Predictions of a model fitted to DFT (not calculations):

When rhombohedral RaSrNF (R3m, #160) is calculated with ML-DFT (r2SCAN), the total integrated IR intensity is 2754 km/mol.